Estimates for ideal, clean interfaces

According to ML-predicted r²SCAN+rVV10, orthorhombic MoGe2(101) on an orthorhombic NiGe(001) substrate has a work of separation of 3.2 J m⁻².
At the ML-predicted r²SCAN+rVV10 level, trigonal Ti3O(0001) on a C11b TaNi2(110) substrate shows a work of separation of 4.74 J m⁻².
According to ML-predicted r²SCAN+rVV10, rhombohedral Ti5Al2C3(0001) on a cubic LaMg(111) substrate has a work of separation of 2.23 J m⁻².
According to ML-predicted r²SCAN+rVV10, Pm-3m LaSn3(100) on Cmcm SrSn(001) has a work of separation of 1.19 J m⁻².
According to ML-predicted r²SCAN+rVV10, La(111) on La2SiO5(−101) (X1 oxyorthosilicate structure) (remark: this method failed a lab check: a work of adhesion's change between two substrates) has a work of separation of 1.22 J m⁻².
According to ML-predicted r²SCAN+rVV10, TiN(001) deposited on Sr-ended SrHfO3(010) (remark: this method failed a lab check: a work of adhesion's change between two substrates) has a work of separation of 1.05 J m⁻².
At the ML-predicted r²SCAN+rVV10 level, tetragonal Hf3Te2(001) on a rhombohedral LiPb(11-20) substrate shows a work of separation of 0.43 J m⁻².
At the ML-predicted r²SCAN+rVV10 level, tetragonal Co2B(101) on an orthorhombic NiSi(011) substrate shows a work of separation of 4.28 J m⁻².
According to ML-predicted r²SCAN+rVV10, cubic Yb(110) on an orthorhombic ScGe(111) substrate has a work of separation of 1.52 J m⁻².
According to ML-predicted r²SCAN+rVV10, CrSi2-type NbGe2(10-10) on a tetragonal Ta2Si(101) substrate has a work of separation of 3.61 J m⁻².
At the ML-predicted r²SCAN+rVV10 level, Fe(110) deposited on VN(001) (remark: this method has passed no lab check, and failed one on pairs that react) shows a work of separation of 3.23 J m⁻².
According to ML-predicted r²SCAN+rVV10, cubic LaPd3(100) on an orthorhombic Ru2Si(001) substrate has a work of separation of 3.37 J m⁻².
According to ML-predicted r²SCAN+rVV10, cubic LaSe(100) on a trigonal BaMg2As2(10-11) substrate (remark: this method failed a lab check: work of separation) has a work of separation of 0.98 J m⁻².
According to ML-predicted r²SCAN+rVV10, α-Ti3AlC2(0001) on a tetragonal CdAs2(100) substrate (remark: this method failed a lab check: work of separation) has a work of separation of 3.34 J m⁻².
At the ML-predicted r²SCAN+rVV10 level, orthorhombic Cu2GeTe3(121) on a D019 Ti3Al(10-10) substrate shows a work of separation of 2.99 J m⁻².
At the ML-predicted r²SCAN+rVV10 level, Fm-3m TiC(100) on Cmce CoGe2(111) shows a work of separation of 1.75 J m⁻².